Predictions of a model fitted to DFT for real and hypothetical materials.

Within ML-r2SCAN+rVV10, SnCs3PSe7 in Cm is found to have a hole mass of 4 m_e.